Compound	Symmetry	Functional	Result
Mg₄Mn₂Si₂PS₉	Cmc2₁, no. 36	ML-r2SCAN	clamped-ion dielectric permittivity ε(∞) 5.10
Sn₃N₄	Cm, no. 8	ML-r2SCAN	r2SCAN electronic dielectric constant 7.30
Mn₂CrTaO₆	R3, no. 146	ML-r²SCAN+U and HSE06	clamped-ion dielectric permittivity ε(∞) 4.85
Ag₃Sb₁₀Ir₅O₃₄	C2, no. 5	ML-r²SCANh	clamped-ion dielectric permittivity ε(∞) 5.04